Estimates for ideal, clean interfaces

We ran ML-r2SCAN+rVV10 on C2/m Ta2Te3(20-1) on P21/c ZrO2(11-1) (remark: this method failed a lab check: work of separation) and found that its work of separation (WoS) is 0.4 J/m^2.
When the tetragonal tin(110)/rhombohedral NaRhO₂(0001) interface is calculated with ML-r2SCAN+rVV10 (remark: this method failed a lab check: work of separation), the work of separation (WoS) is 0.9 J/m^2.
We ran ML-r2SCAN+rVV10 on Pm-3m TiIr3(111) on C2/c CaGa4O7(100) (remark: this method failed a lab check: work of separation) and found that its work of separation (WoS) is 2.4 J/m^2.
We ran ML-r2SCAN+rVV10 on the orthorhombic barium magnesium fluoride (010)/tetragonal barium tritelluride (100) interface and found that its work of separation (WoS) is 0.2 J/m^2.
When the fcc nickel(111)/tetragonal tin dioxide (100) interface is calculated with ML-r2SCAN+rVV10 (remark: this method failed a lab check: work of separation), the work of separation (WoS) is 1.8 J/m^2.
When Fm-3m Rh(100) on Fm-3m LiCl(100) is calculated with ML-r2SCAN+rVV10 (remark: this method failed a lab check: work of separation), the work of separation (WoS) is 0.6 J/m^2.
We ran ML-r2SCAN+rVV10 on the cubic lanthanum oxide (110)/rhombohedral barium titanate (112̄0) interface and found that its work of separation (WoS) is 1.7 J/m^2.
When the tetragonal molybdenum dioxide (101)/hexagonal molybdenum disulfide (0001) interface is calculated with ML-r2SCAN+rVV10 (remark: this method failed a lab check: work of separation), the work of separation (WoS) is 0.6 J/m^2.
We ran ML-r2SCAN+rVV10 on the orthorhombic platinum digermanide (110)/rhombohedral PdCoO₂(011̄2) interface and found that its work of separation (WoS) is 1.5 J/m^2.
When the cubic potassium bromide (100)/hafnium oxide (010) (Pbca) interface is calculated with ML-r2SCAN+rVV10, the work of separation (WoS) is 0.6 J/m^2.
We ran ML-r2SCAN+rVV10 on the orthorhombic copper germanide (100)/orthorhombic Zr₃AlN(021) interface and found that its work of separation (WoS) is 3.4 J/m^2.
When the CrB-type tantalum monoboride (001)/α-Pa(110) interface is calculated with ML-r2SCAN+rVV10, the work of separation (WoS) is 4.2 J/m^2.